Provenance: each value below was estimated by a machine-learned model emulating the named method, and none was calculated or measured. Some random noise has been added.

Result for Cr at a site normally held by Si adjacent to Pt substituting for Ge in SiGe, ordered as zinc blende (the real alloy is random), ML-HSE06 level, pair binding strength (energy by which the neutral pair lies below its separate neutral constituents): 0.82 eV.
Estimated interface segregation energy for the amorphous B0.9Hf0.1O1.55/Si(001) heterointerface hosting a single Fe interstitial (remark: an idealized interface; a learned potential made the glass) (ML-r2SCAN): -0.01 eV.
Q: What is the ML-HSE06 binding energy for a complex of Ca at a site normally held by Ge and substitutional Bi at nearest-neighbour separation in Ge (remark: all defects neutral)? A: 1.51 eV.
When the Ag interstitial at the boundary between Si(111) and a film of ErAu (relaxed from COD 1510124) (remark: an idealized interface) is treated with ML-r2SCAN, the interfacial dopant segregation energy is -1.8 eV.
ML-r2SCAN+rVV10 puts the work of separation (relaxed separated slabs minus the joined interface, per unit area, with the impurity on its preferred side) for the Ga(010)/rutile-type TiO2(110) interface with Al at an areal density of 13.1 nm^-2 (remark: this method failed a lab check: a work of adhesion's change between two substrates) at about 1.7 J/m2.
In the ML-HSE06 description of the Mn_Si substitutional defect adjacent to the Al interstitial in SiGe, ordered as zinc blende (the real alloy is random), the pair dissociation energy (energy needed to split the neutral pair into isolated neutral defects) is 2.42 eV.
The ML-r2SCAN work of adhesion (energy per area to part the interface into relaxed surfaces, leaving the impurity where the energy is lower) for the CoAl(110)/Mo-ended A15-type Mo3Si(001) interface after the addition of F at an areal density of 9.1 nm^-2 (remark: not checked against measurements) is about 1.1 J/m².
ML-r2SCAN | Se on a host lattice site placed at the Pt2Si-on-Si(110) interface (remark: an idealized interface) | dopant segregation energy | -2.07 eV
For the Ir(111)/fluorite-type CeO2(111) junction incorporating C at 3/4 monolayer coverage (remark: not checked against measurements), the ML-r2SCAN film-substrate work of separation (including relaxation, with the impurity remaining on the surface where it is more stable) is 1.4 J/m2.
The ML-HSE06 prediction for the complex binding energy (sum of the two neutral formation energies minus that of the neutral pair) of P at a site normally held by Ge and the Se-on-Ge substitution side by side in Ge is 0.79 eV.
Turning to the interface between Sb(0001) and Si-ended W5Si3(110) (W5Si3 structure) containing Cr at a dose of 3.7e14 cm^-2 (remark: this method has passed no lab check, and failed one on pairs that react), the ML-r2SCAN+rVV10 relaxed interfacial work of separation amounts to 1.8 J/m².
In the ML-HSE06 description of a complex of Pt on the Ge sublattice and the Ta_Ge substitutional defect at nearest-neighbour separation in SiGe (F-43m) (remark: all defects neutral), the defect-pair binding energy is 1.81 eV.
